Rough figures, taken from calculations and perturbed at random.

Method: approximate r²SCAN (VASP, relaxed); property: ΔΦ_Bn; structure: the Sb-for-Si substitution in layer 1 of a-Ti0.62Si0.38/Si interface sample 2 (site 3, NN: 4 Ti + 3 Si); value: about -0.18 eV.
Property: highest transition state energy for dopant hopping; system: diffusion of the S_N-V_N complex in zinc-blende boron nitride (q=+2); approximate HSE06 hybrid DFT value: about 5.63 eV.
We report the approximate r2SCAN meta-GGA bulk-to-interface segregation energy ΔE_seg (GaAs bulk reference) for C incorporated on the As sublattice at the In0.25Ga0.75As-on-GaAs(001) interface (1.56 x 10^14 cm^-2) as -0.12 eV.
System: hexagonal MoTe2 (0001) on an orthorhombic PbCl2 (101) substrate; functional: approximate r²SCAN+rVV10 with HSE06 band edges; CBO (MoTe2 − PbCl2): about -0.96 eV.
Modelling the N vacancy adjacent to Zn on the Al site in AlN (aluminum nitride) with approximate HSE06 hybrid DFT, one finds that the pairing energy ((Zn_Al-V_N)[2-] from Zn_Al[-] + V_N[-], energy cost of separating the pair) is 0.5 eV.
With exchange and correlation described by approximate r2SCAN meta-GGA, the mean segregation energy ΔE_seg per point defect for a Σ5(310) grain boundary in iridium with phosphorus segregated to interstitial site 1 is about -2.3 eV.
Modelling the In vacancy in InGaZnO4 (IGZO) (#10, modeled as an ordered alloy) (remark: the host may rearrange around v_In(0)) with approximate HSE06 hybrid DFT, one finds that the E(0/2-) - E_VBM is 0.7 eV.
Evaluating the E_c − E_F at the interface for Sb (0001) bonded to BeO (10−10) with approximate r²SCAN+rVV10 with HSE06 band edges gives about 5.15 eV.
Modelling a substitutional S impurity adjacent to a substitutional B impurity in diamond (carbon) with approximate r2SCAN meta-GGA, one finds that the E(d = 2.52 Å) − E(nearest pair) for q = +1 (lowest found) is about 0.87 eV.
Modelling a substitutional In impurity adjacent to a substitutional Ge impurity in Si (silicon) with approximate r2SCAN meta-GGA, one finds that the E(d = 5.45 Å) − E(nearest pair) for q = -1 (lowest found) is about -0.23 eV.
Approximate HSE06 hybrid DFT | N on the S site adjacent to N on the S site in 2H-tungsten disulfide (#194) | pairing energy ((N_S-N_S)[0] from N_S[0] + N_S[0], energy cost of separating the pair) | 0.2 eV
